trigonal K8Ba3Sr3O10 (No. 156) by ML-DFT (r2SCAN) => zero point energy 34.0 meV/atom
hexagonal Ru7Rh3 (No. 186) by ML-DFT (r2SCAN) => zero point energy 33.4 meV/atom
orthorhombic Sr2HfTe4 (No. 55) by ML-r2SCAN+rVV10 => zero point energy 18.1 meV/atom
rhombohedral Y3GaO6 (No. 148) by ML-DFT (r2SCAN) => zero point energy 61.5 meV/atom
Zn6Cd9Ni5S20 (Pm) by ML-DFT (r2SCAN) => zero point energy 35.8 meV/atom
La2HfSn3O12 (P-31m) by ML-DFT (r2SCAN) => zero point energy 59.9 meV/atom
Sr2Sc2O5 (Pnma) by ML-DFT (r2SCAN) => zero point energy 57.2 meV/atom
tetragonal ZnPdUO6 (No. 102) by ML-DFT (r2SCAN) => zero point energy 64.2 meV/atom
hexagonal CsNbTe2 (No. 194) by ML-DFT (r2SCAN) => zero point energy 21.6 meV/atom
ZnBiF5 (P21/c) by ML-DFT (r2SCAN) => zero point energy 42.5 meV/atom
cubic Cs3Rb3Mn2Br10 (No. 212) by ML-r2SCAN+U+rVV10 => zero point energy 15.5 meV/atom
orthorhombic GaAl3Sb3As (No. 31) by ML-r2SCAN+rVV10 => zero point energy 36.4 meV/atom
orthorhombic Ni2InSb3 (No. 44) by ML-r2SCAN+rVV10 => zero point energy 25.2 meV/atom
triclinic C10H9Cl2N3Zn (No. 2) by ML-r2SCAN+rVV10 => zero point energy 200 meV/atom
CaAu2(SO4)4 (Fddd) by ML-DFT (r2SCAN) => zero point energy 93 meV/atom
tetragonal FNiSe (No. 85) by ML-DFT (r2SCAN) => zero point energy 37.9 meV/atom